Approximate values: calculated results with some random noise added.

The approximate r²SCAN+rVV10 with HSE06 band edges data give the CBO (ZrSeS − PtTeSe) for monolayer ZrSeS stacked on monolayer PtTeSe as -0.1 eV.
In the approximate r2SCAN description of Cu migration by the vacancy mechanism in Pt (Fm-3m, fcc, on Pt's site, paired with a vacancy of Pt), the single-vacancy formation energy is about 0.63 eV.
Approximate HSE06 predicts the E_seg (relative to bulk In₀.₂₅Ga₀.₇₅As) for Cd in place of Ga or In at the interface of In0.25Ga0.75As on GaAs(001) (1.56×10¹⁴ per cm²) to be 0.1 eV.
Evaluating the upper bound for the barrier height of long-range 3-D migration for Zn diffusing interstitially in wurtzite GaN (P6₃mc, #186, doubly positive) with approximate r2SCAN gives about 0.93 eV.
The energy change on moving the impurity from bulk germanium to the interface that approximate r2SCAN assigns to In in place of Ge or Si at the interface of Ge on Si0.25Ge0.75(001) (1.59×10¹⁴ per cm²) (remark: the alloy is an ordered stand-in) is 0.09 eV.
Estimated n-SBH for a VNi₃(001) contact on Ba₂OTe(001) (remark: this method failed a lab check: a barrier's change between two metals on one substrate) (approximate r²SCAN+rVV10 with HSE06 band edges): 0.1 eV.
Approximate r²SCAN+rVV10 with HSE06 band edges | monolayer phosphorene stacked on monolayer HfS₃ | CBO (phosphorene − HfS₃) | about 1.34 eV
Question: For the Ta(111)/1L-InSe contact (remark: the sheet didn't stay whole), what is the ideal work of separation (unrelaxed) in approximate r²SCAN+rVV10? Answer: 5.36 J m⁻².
For reference, the approximate HSE06 binding energy Eb (positive = bound) for neutral pair from neutral constituents for F on O's site next to Na on Sr's site in tetragonal SrTiO3 (I4/mcm) (remark: sensitive to the host's soft mode; the perfect host can distort, which the reference lacks) is about 3.3 eV.
